Estimated by a model fitted to DFT

P6₃/mmc NiSb (101̄1) deposited on R3m MoS₂ (0001) by ML-predicted r2SCAN+rVV10 (remark: this method failed a lab check: work of separation) => work of separation 1.01 J m-2